## cubic magnesium titanium oxide Mg6TiO8 in Fm-3m
ML-r²SCAN results
effective mass of electrons: 4 m0

## orthorhombic calcium yttrium gallium oxide CaYGaO4 in Pnma
ML-r2SCAN+rVV10 results
effective mass of electrons: 0.5 m0

## tetragonal rubidium calcium tantalum oxide Rb2CaTa2O7 in I4/mmm
ML-r²SCAN results
effective mass of electrons: 0.5 m0

## orthorhombic Swarts reagent in P212121
ML-r²SCAN results
effective mass of electrons: 1.6 m0

## triclinic magnesium aluminum tin oxide MgAl2SnO6 in P1
ML-r²SCAN results
effective mass of electrons: 0.4 m0

## triclinic MgIn2GaAgGe2O10 in P-1, carriers: electrons
ML-HSE06 with spin-orbit coupling where it matters, over all directions results
effective mass of electrons: 0.3 m0

## tetragonal Gd3Mg2AlSi2O12 in I41/acd
ML-r²SCAN results
effective mass of electrons: 6 m0

## rhombohedral CuFe(SeO4)2 in R-3
ML-r2SCAN+U results
effective mass of electrons: 5 m0

## SrCuSbTe3 in P21/m
ML-r2SCAN+rVV10 results
effective mass of electrons: 0.3 m0

## Fr2BiCuBr6 in Fm-3m
ML-r2SCAN+rVV10 results
effective mass of electrons: 0.28 m0

## orthorhombic barium strontium titanium fluoride BaSrTiF6 in Imm2
ML-r2SCAN+U results
effective mass of electrons: 6 m0

## orthorhombic rubidium bismuth zinc telluride RbBiZnTe3 in Cmcm
ML-r2SCAN+rVV10 results
effective mass of electrons: 0.20 m0

## triclinic barium hafnium nitride Ba5Hf2N6 in P-1
ML-r²SCAN results
effective mass of electrons: 0.7 m0

## monoclinic RbTl2B30ClF38 in Cm
ML-r2SCAN+rVV10 results
effective mass of electrons: 1.3 m0

## tetragonal rubidium nickel chromium sulfide Rb2NiCrS4 in P-4
ML-r2SCAN+rVV10 results
effective mass of electrons: 3 m0

## triclinic Ge5F4N2O3Ru2 in P-1
ML-r2SCAN+rVV10 results
effective mass of electrons: 1.9 m0

## hexagonal lanthanum bismuth oxide LaBi3O6 in P6/m
ML-r2SCAN+rVV10 results
effective mass of electrons: 0.9 m0

## As3PH4O10 in P1
ML-r2SCAN+U+rVV10 results
effective mass of electrons: 2.0 m0

## trigonal cesium manganese plutonium oxide CsMnPuO6 in P312
ML-r²SCAN results
effective mass of electrons: 8 m0

## monoclinic C12H12AgNO3S in P21
ML-r2SCAN+rVV10 results
effective mass of electrons: 5 m0

## triclinic cesium zinc gold sulfide CsZnAuS2 in P-1
ML-r2SCAN+rVV10 results
effective mass of electrons: 0.5 m0

## AgSO3F in P21
ML-r²SCAN results
effective mass of electrons: 0.6 m0

## monoclinic Hf2ON2 in P21/m
ML-r²SCAN results
effective mass of electrons: 0.7 m0

## orthorhombic magnesium manganese oxide MgMnO3 in Pnma
ML-r2SCAN+U results
effective mass of electrons: 0.9 m0

## monoclinic rubidium lead zirconium sulfide Rb2PbZrS4 in P2/m
ML-r2SCAN+rVV10 results
effective mass of electrons: 0.7 m0

## Si17H19MnO2 in P-1
ML-r2SCAN+rVV10 results
effective mass of electrons: 4 m0

## monoclinic V2O3F3 in Cm
ML-r2SCAN+U+rVV10 results
effective mass of electrons: 2.6 m0

## monoclinic rubidium barium zinc chloride RbBaZnCl5 in C2/c
ML-r2SCAN+rVV10 results
effective mass of electrons: 0.5 m0

## triclinic magnesium zirconium oxide Mg2Zr5O12 in P-1
ML-r²SCAN results
effective mass of electrons: 4 m0

## Rb2Pb3Br8 in C2/m
ML-r2SCAN+rVV10 results
effective mass of electrons: 0.7 m0

## I4Br2O3 in I4/mmm
ML-r2SCAN+rVV10 results
effective mass of electrons: 0.3 m0

## monoclinic MgCr3In3TeMoO15 in C2/m
ML-r²SCAN results
effective mass of electrons: 2.5 m0